# Learned estimates of DFT results

Mn2WC3 in P1 was studied in ML-r2SCAN, where its bulk modulus equals 219 GPa.
CaBeCuNbO6 in Pc was studied in ML-r2SCAN, where its bulk modulus equals 163 GPa.
C2H7O8PSr in C2 was studied in ML-r2SCAN, where its bulk modulus equals 41.8 GPa.
BaTbAgTe3 in Cmcm was studied in ML-r2SCAN+rVV10, where its bulk modulus equals 39.4 GPa.
LaPt2Mn3 in C2/m was studied in ML-r2SCAN, where its bulk modulus equals 99 GPa.
YZr2Ga in Cmcm was studied in ML-r2SCAN+rVV10, where its bulk modulus equals 79 GPa.
Ti3CdN in Pm-3m was studied in ML-r2SCAN, where its bulk modulus equals 163 GPa.
Within ML-r2SCAN, BaV4P2 in P42/mnm is found to have a bulk modulus of 91 GPa.